Predictions of a model fitted to DFT for real and hypothetical materials (not first-principles results)

At the ML-r2SCAN level, the (102) surface of BaCu6Ir2 (P4/mmm) shows a work function Φ of 3.76 eV.